4H-SiC/Hf$_{0.8}$Mg$_{0.2}$O$_{1.31}$N$_{0.33}$ interface; ML-r2SCAN with hybrid band edges (remark: a learned potential made the glass; this method failed a lab check); ΔE$_{c}$ (barrier for electrons): 0.41 eV
monolayer WSe$_{2}$/V$_{0.6}$Al$_{0.4}$O$_{2.1}$ interface; ML-r2SCAN with hybrid band edges (remark: a learned potential made the glass; this method failed a lab check); ΔE$_{c}$ (barrier for electrons): -0.20 eV
Ga$_{2}$AsP/Sn$_{0.6}$Zr$_{0.4}$O$_{2}$ interface; ML-r2SCAN with hybrid band edges (remark: a learned potential made the glass; this method failed a lab check); ΔE$_{c}$ (barrier for electrons): -0.53 eV
GaN/Nb$_{0.6}$Sn$_{0.4}$O$_{2.3}$ interface; ML-r2SCAN with hybrid band edges (remark: a learned potential made the glass; this method failed a lab check); ΔE$_{c}$ (barrier for electrons): 0.45 eV
4H-SiC/Al$_{0.5}$P$_{0.5}$O$_{1.45}$N$_{0.36}$ interface; ML-r2SCAN with hybrid band edges (remark: a learned potential made the glass; this method failed a lab check); ΔE$_{c}$ (barrier for electrons): 2.45 eV
4H-SiC/Sn$_{0.8}$Ta$_{0.2}$O$_{2.1}$ interface; ML-r2SCAN with hybrid band edges (remark: a learned potential made the glass; this method failed a lab check); ΔE$_{c}$ (barrier for electrons): -1.39 eV
amorphous Sn0.6Si0.4O2 on 4H-SiC; ML-r2SCAN with hybrid band edges (remark: a learned potential made the glass; this method failed a lab check); ΔE$_{c}$ (barrier for electrons): -0.93 eV
GaN/P$_{0.9}$Si$_{0.1}$S$_{2.45}$ interface; ML-r2SCAN with hybrid band edges (remark: a learned potential made the glass; this method failed a lab check); ΔE$_{c}$ (barrier for electrons): 2.38 eV
GaN/Tm$_{0.7}$Al$_{0.3}$O$_{0.91}$N$_{0.39}$ interface; ML-r2SCAN with hybrid band edges (remark: a learned potential made the glass; this method failed a lab check; 4f levels left out); ΔE$_{c}$ (barrier for electrons): 1.21 eV
monolayer WS$_{2}$/Tb$_{2}$O$_{3}$ interface; ML-r2SCAN with hybrid band edges (remark: a learned potential made the glass; this method failed a lab check; 4f levels left out); ΔE$_{c}$ (barrier for electrons): 2.91 eV
4H-SiC/La$_{0.6}$As$_{0.4}$O$_{1.9}$ interface; ML-r2SCAN with hybrid band edges (remark: a learned potential made the glass; this method failed a lab check); ΔE$_{c}$ (barrier for electrons): 0.82 eV
Ge/P$_{0.8}$Y$_{0.2}$O$_{2.3}$ interface; ML-r2SCAN with hybrid band edges (remark: a learned potential made the glass; this method failed a lab check); ΔE$_{c}$ (barrier for electrons): 4.68 eV
GaN/Lu$_{0.8}$Zn$_{0.2}$O$_{1.8}$ interface; ML-r2SCAN with hybrid band edges (remark: a learned potential made the glass; this method failed a lab check); ΔE$_{c}$ (barrier for electrons): 1.15 eV
InGaP$_{2}$/Nb$_{0.7}$Si$_{0.3}$O$_{1.43}$N$_{0.61}$ interface; ML-r2SCAN with hybrid band edges (remark: a learned potential made the glass; this method failed a lab check); ΔE$_{c}$ (barrier for electrons): 0.56 eV
4H-SiC/Dy$_{0.9}$Ga$_{0.1}$O$_{1.5}$ interface; ML-r2SCAN with hybrid band edges (remark: a learned potential made the glass; this method failed a lab check; 4f levels left out); ΔE$_{c}$ (barrier for electrons): -0.21 eV
4H-SiC/In$_{2}$Hf$_{2}$O$_{7}$ interface; ML-r2SCAN with hybrid band edges (remark: a learned potential made the glass; this method failed a lab check); ΔE$_{c}$ (barrier for electrons): -1.06 eV
In$_{2}$AsP/Ti$_{0.8}$In$_{0.2}$O$_{1.9}$ interface; ML-r2SCAN with hybrid band edges (remark: a learned potential made the glass; this method failed a lab check); ΔE$_{c}$ (barrier for electrons): 1.63 eV
Si/Ta$_{0.6}$Al$_{0.4}$O$_{1.5}$ interface; ML-r2SCAN with hybrid band edges (remark: a learned potential made the glass; this method failed a lab check); ΔE$_{c}$ (barrier for electrons): 0.89 eV
SiGe/La$_{2}$O$_{3}$ interface; ML-r2SCAN with hybrid band edges (remark: a learned potential made the glass; this method failed a lab check); ΔE$_{c}$ (barrier for electrons): 2.15 eV
amorphous Si0.6Sc0.4O1.8 on monolayer MoS2; ML-r2SCAN with hybrid band edges (remark: a learned potential made the glass; this method failed a lab check); ΔE$_{c}$ (barrier for electrons): 2.70 eV
amorphous In0.8Sc0.2O1.5 on GaN; ML-r2SCAN with hybrid band edges (remark: a learned potential made the glass; this method failed a lab check); ΔE$_{c}$ (barrier for electrons): -1.20 eV
GaN/Be$_{2}$Nb$_{2}$O$_{7}$ interface; ML-r2SCAN with hybrid band edges (remark: a learned potential made the glass; this method failed a lab check); ΔE$_{c}$ (barrier for electrons): 1.06 eV
amorphous Ga0.8Lu0.2O1.5 on GaN; ML-r2SCAN with hybrid band edges (remark: a learned potential made the glass; this method failed a lab check); ΔE$_{c}$ (barrier for electrons): 0.57 eV
4H-SiC/La$_{0.6}$Y$_{0.4}$O$_{1.5}$ interface; ML-r2SCAN with hybrid band edges (remark: a learned potential made the glass; this method failed a lab check); ΔE$_{c}$ (barrier for electrons): 0.00 eV